A fitted model's guesses for possibly hypothetical materials (not simulated directly)

- PbSnO$_3$/KTaO$_3$ heterostructure, strained to LaScO$_3$ (001): an ML model of a dielectric-dependent hybrid + spin-orbit coupling (remark: this method failed a lab check) valence-band edge of PbSnO$_3$ above that of KTaO$_3$ 0.48 eV
- ZrRh$_3$Ag (Pm$\bar{3}$m, #221): ML-r2SCAN (remark: without LO-TO splitting) highest Γ-point phonon frequency 225 1/cm
- Si0.0625Ge0.9375/Cd0.4375Mg0.5625S0.8125Se0.1875 on Si0.875Ge0.125(001): ML-HSE06 + spin-orbit coupling (remark: this method failed a lab check) conduction-band edge of Cd$_{0.4375}$Mg$_{0.5625}$S$_{0.8125}$Se$_{0.1875}$ above that of Si$_{0.0625}$Ge$_{0.9375}$ -0.18 eV
- CdS$_{0.125}$Te$_{0.875}$/Hg$_{0.5625}$Cd$_{0.4375}$Te heterostructure, strained to CdTe (001): ML-HSE06 + spin-orbit coupling (remark: this method failed a lab check) valence-band edge of CdS$_{0.125}$Te$_{0.875}$ above that of Hg$_{0.5625}$Cd$_{0.4375}$Te -0.30 eV
- amorphous indium-hafnium-selenium (25 at.% In, 21 at.% Hf and 54 at.% Se): ML-r2SCAN+rVV10 (remark: a learned potential made the glass) density (d) 7.15 g/cm^3
- Mg$_{0.3125}$Cd$_{0.0625}$Zn$_{0.625}$O/ZnO heterostructure, strained to GaN (0001): ML-HSE06 + spin-orbit coupling (remark: this method failed a lab check) valence-band edge of Mg$_{0.3125}$Cd$_{0.0625}$Zn$_{0.625}$O above that of ZnO -0.26 eV
- B$_2$CrO$_6$ (Ibam, #72): ML-r2SCAN electron band mass 6.4 mₑ
- CaSi$_9$B$_{42}$C$_{12}$ (R32, #155), (12$\bar{3}$2) face: ML-PBEsol specific surface energy 2.56 J m⁻²